Estimates only: a machine-learned model predicted what each named method would give, and no value below is a calculation or measurement. Some random noise has been added.

The ML-r2SCAN functional places the relaxed adhesion energy (work per area to split the interface, minimized over which surface keeps the impurity) for a film of W (110) on cubic perovskite-structured SrMoO3 (110) with F at 13.5 atoms per nm² at the interface (remark: not checked against measurements) at about 1.4 J/m2.
Next is the interface between Pb (111) and molybdenum disilicide-structured MoSi2 (001) containing Ti at a dose of 4.9e14 cm^-2 (remark: not checked against measurements), where ML-r2SCAN puts the relaxed film-substrate work of separation at about 1.26 J/m2.
When the Cr (110)/α-MoB-structured WB (112) interface with H at an areal density of 9.1 nm^-2 (remark: this method has passed no lab check, and failed one on pairs that react) is treated with ML-r2SCAN+rVV10, the relaxed separation energy per unit area is 3.3 J/m2.
The ML-r2SCAN number for the film-substrate work of separation (including relaxation, with the impurity remaining on the surface where it is more stable) of an interface holding 9.5e14 atoms/cm² of Al between La (001) and B-ended aluminium diboride-structured TiB2 (0001) (remark: not checked against measurements) is 3.0 J/m2.
In the ML-r2SCAN+rVV10 description of Fe2P-structured Pd2Si (0001) covered first with an amount of N equivalent to 1/4 ML and then with Tl (0001) (remark: this method has passed no lab check, and failed one on pairs that react), the relaxed work of separation is 1.55 J/m2.
The ML-r2SCAN data give the relaxed work of separation (impurity left on the energetically preferred surface) for the Ta (110)/Fe2P-structured Pd2Si (10-11) stack with 3.5 atoms/nm² of N between the layers (remark: not checked against measurements) as about 2.52 J/m2.
If you need the relaxed separation work for Ru (0001) on MnP-structured IrSi (011) with Cl at a dose of 2.6e14 cm^-2 between them (remark: not checked against measurements), ML-r2SCAN gives 1.2 J/m2.
Checked the ML-r2SCAN+rVV10 interfacial work of separation (both surfaces relaxed, impurity retained by the one that binds it more strongly) for V (110) bonded to ZrO2 (110) (polar orthorhombic hafnia type) with O at 2.7 atoms per nm² in between (remark: this method failed a lab check: a work of adhesion's change between two substrates) and got 2.30 J/m2.
Property: relaxed work of separation; system: Pt (111) deposited over 3.1e14 atoms/cm² of F on rutile-structured SnO2 (110) (remark: not checked against measurements); ML-r2SCAN value: 1.3 J/m2.
Note on In (101)/sinoite-structured Si2N2O (010) with Al at a coverage of 0.33 ML between film and substrate (remark: this method failed its lab check): film-substrate work of separation (including relaxation, with the impurity remaining on the surface where it is more stable) with ML-r2SCAN+rVV10 is 1.3 J/m2.
What does ML-r2SCAN give for the relaxed separation work (lower of the values for leaving the impurity on the film or on the substrate) of a layer of Nb (110) on a substrate of N-ended ε-Fe2N-structured Ta2N (-12-11) with 8.8 atoms/nm² of Mn sandwiched between them (remark: not checked against measurements)? 4.3 J/m2.
Within the ML-r2SCAN approximation, the work of separation (relaxed separated slabs minus the joined interface, per unit area, with the impurity on its preferred side) for an overlayer of CuZn (110) on HfO2 (111) (baddeleyite type) with O at a dose of 1.2e15 cm^-2 at the buried interface (remark: not checked against measurements) takes the value 1.7 J/m2.
Method: ML-r2SCAN+rVV10; property: separation energy per unit area (after relaxation, impurity kept on the side that minimizes the energy); structure: the Al (001)/orthorhombic perovskite-structured LaScO3 (100) interface with 5.5e14 atoms/cm² of Ti (remark: this method failed a lab check: a work of adhesion's change between two substrates); value: about 1.93 J/m2.
For the Mo (110)-on-rock salt-structured KCl (001) interface carrying a sheet density of 1.2e15 Al atoms per cm² (remark: this method failed a lab check: a work of adhesion's change between two substrates), the relaxed interfacial work of separation expected from ML-r2SCAN+rVV10 is 0.4 J/m2.
What does ML-r2SCAN+rVV10 give for the impurity-modified work of separation of Ga2O3 (11-20) (corundum type) covered first with an amount of C equivalent to 0.18 ML and then with Rh (001) (remark: this method failed a lab check: a work of adhesion's change between two substrates)? 1.5 J/m2.
The ML-r2SCAN number for the relaxed separation energy per unit area of the CuAu (101)/cuprite-structured Cu2O (111) interface with an amount of Cl equivalent to 1/2 ML (remark: not checked against measurements) is about 0.7 J/m2.
ML-r2SCAN+rVV10 | the TiN (001)/α-MoB-structured MoB (112) junction incorporating B at 0.44 monolayer coverage (remark: this method has passed no lab check, and failed one on pairs that react) | film-substrate work of separation (including relaxation, with the impurity remaining on the surface where it is more stable) | 2.7 J/m2
For the Pd (001)-on-fluorite-structured CdF2 (111) interface carrying a sheet density of 7.2e14 B atoms per cm² (remark: this method failed a lab check: a work of adhesion's change between two substrates), we find the ML-r2SCAN+rVV10 interfacial work of separation to be about 0.9 J/m2.
